At the ML-r2SCAN+rVV10 with HSE06 band edges level, AlAs(110) [F-43m] on SrN6(001) [Fddd] shows a valence band offset (film relative to the substrate) of 2.45 eV. At the ML-r2SCAN+rVV10 with HSE06 band edges level, PbBi2S4(001) [Pnma] on MgAl2Se4(0001) [R-3m] shows a valence band offset (film relative to the substrate) of -0.53 eV.